chromium vanadium sulfide CrVS$_2$ in I-42d by ML-r²SCAN -> Debye temperature 307 K